A fitted model's guesses for possibly hypothetical materials (not calculations)

With ML-r2SCAN, we obtain for the point defect V_{Sn}⁰ in ScAuSn (F4̄3m) (Sn-rich limit) a defect formation enthalpy ΔHf of 3.78 eV. Calculations on the point defect V_{O}⁰ in CsErCdO₃ (Cmcm) (O-rich limit) with ML-r2SCAN yield a defect formation enthalpy ΔHf of 3.78 eV. With ML-r2SCAN, we obtain for the point defect V_{N}⁰ in BaTiN₂ (P4/nmm) (N-rich limit) a defect formation enthalpy ΔHf of 2.98 eV. With ML-r2SCAN, we obtain for the point defect Vac_{O}⁰ in Fr₂NbVGe₂RuO₁₂ (Pna2₁) (O-rich limit) a defect formation enthalpy ΔHf of 2.71 eV. Calculations on the point defect V_{Cd}⁰ in Cd₂Ti₃O₈ (P4₃32) (Cd-rich limit) with ML-r2SCAN yield a defect formation enthalpy ΔHf of 6.06 eV. Calculations on the point defect V_{Co}⁰ in CoRuRh₆ (P4/mmm) (Co-rich limit) with ML-r2SCAN yield a defect formation enthalpy ΔHf of 1.76 eV. With ML-r2SCAN, we obtain for the point defect V_{O}⁰ in Gd₂O₂Se (P6₃/mmc) (O-rich limit) a defect formation enthalpy ΔHf of 6.63 eV. Calculations on the point defect V_{N}⁰ in Mo₃AsN (Cmcm) (N-rich limit) with ML-r2SCAN yield a defect formation enthalpy ΔHf of 0.89 eV. Calculations on the point defect V_{Te}⁰ in Ga₄SiSb₂Te (I4̄2m) (Te-rich limit) with ML-r2SCAN yield a defect formation enthalpy ΔHf of 3.34 eV. With ML-r2SCAN, we obtain for the point defect V_{Se}⁰ in NaAgSc₂Se₄ (R3̄m) (Se-rich limit) a defect formation enthalpy ΔHf of 2.87 eV. With ML-r2SCAN, we obtain for a neutral Ag vacancy in Ag2SnTeS2 (Imm2) (Ag-rich) a defect formation enthalpy ΔHf of 0.59 eV. Calculations on the point defect V_{Ag}⁰ in AgAuTeS₃ (P2₁/m) (Ag-rich limit) with ML-r²SCAN+rVV10 yield a defect formation enthalpy ΔHf of 0.74 eV. With ML-r²SCAN+rVV10, we obtain for a neutral Sn vacancy in SnO (Pnma) (Sn-rich) a defect formation enthalpy ΔHf of 2.81 eV. Calculations on the point defect V_{Sr}⁰ in Sr₃OsO₆ (P1̄) (Sr-rich limit) with ML-r2SCAN yield a defect formation enthalpy ΔHf of 6.31 eV. Calculations on a neutral Se vacancy in Li4CaLaAsTe2Se (P3m1) (Se-rich) with ML-r²SCAN+rVV10 yield a defect formation enthalpy ΔHf of 5.10 eV. With ML-r2SCAN, we obtain for the point defect Vac_{C}⁰ in V₃Re₁₄Os₇C₈ (Fmmm) (C-rich limit) a defect formation enthalpy ΔHf of 1.67 eV. With ML-r2SCAN, we obtain for the point defect V_{S}⁰ in MgTi₄N₂S (P6̄m2) (S-rich limit) a defect formation enthalpy ΔHf of 3.75 eV. With ML-r2SCAN, we obtain for the point defect V_{Sn}⁰ in CsTlSnSe₃ (C2/m) (Sn-rich limit) a defect formation enthalpy ΔHf of 2.48 eV. Calculations on the point defect V_{Ti}⁰ in ordered LiHf₀.₇₅Ti₀.₂₅S₂ (R3m) (Ti-rich limit) with ML-r2SCAN yield a defect formation enthalpy ΔHf of 1.25 eV. With ML-r2SCAN, we obtain for a neutral Mg vacancy in SrCa8Mg4 (I4/mmm) (Mg-rich) a defect formation enthalpy ΔHf of 0.73 eV. With ML-r²SCAN+rVV10, we obtain for the point defect V_{S}⁰ in C₈H₁₄S₄ (Pban) (S-rich limit) a defect formation enthalpy ΔHf of 0.90 eV. Calculations on the point defect V_{Se}⁰ in Ca₂LaScAg₂Se₆ (Pca2₁) (Se-rich limit) with ML-r2SCAN yield a defect formation enthalpy ΔHf of 2.58 eV. With ML-r²SCAN+rVV10, we obtain for the point defect V_{Ag}⁰ in Li₃Ag₄Mg₆In₇Te₂₀ (I4̄) (Ag-rich limit) a defect formation enthalpy ΔHf of 0.95 eV. With ML-r²SCAN+rVV10, we obtain for the point defect Vac_{Se}⁰ in UV₂O₇(SeO₃) (P3̄1c) (Se-rich limit) a defect formation enthalpy ΔHf of 5.17 eV. Calculations on the point defect V_{Cl}⁰ in Ca₂La₃In₂Cu₃Cl₅ (Amm2) (Cl-rich limit) with ML-r²SCAN+rVV10 yield a defect formation enthalpy ΔHf of 4.25 eV. With ML-r2SCAN, we obtain for the point defect V_{Ga}⁰ in Fe₄GaS₈ (F4̄3m) (Ga-rich limit) a defect formation enthalpy ΔHf of 3.14 eV. Calculations on the point defect V_{Ac}⁰ in AcGaO₃ (Pnma) (Ac-rich limit) with ML-r2SCAN yield a defect formation enthalpy ΔHf of 13.34 eV. Calculations on the point defect V_{F}⁰ in NaYMgF₆ (P3) (F-rich limit) with ML-r2SCAN yield a defect formation enthalpy ΔHf of 6.98 eV. With ML-r2SCAN, we obtain for the point defect V_{Co}⁰ in Hf₂Co₂Si (Cmmm) (Co-rich limit) a defect formation enthalpy ΔHf of 1.20 eV. With ML-r2SCAN, we obtain for the point defect V_{Ti}⁰ in TaTi₁₅ (Cmmm) (Ti-rich limit) a defect formation enthalpy ΔHf of 1.61 eV. With ML-r²SCAN+rVV10, we obtain for the point defect V_{Sb}⁰ in Nb₄SbS₈ (Pmma) (Sb-rich limit) a defect formation enthalpy ΔHf of 0.74 eV. Calculations on the point defect V_{Si}⁰ in BaAlSi (P4/nmm) (Si-rich limit) with ML-r2SCAN yield a defect formation enthalpy ΔHf of 1.44 eV.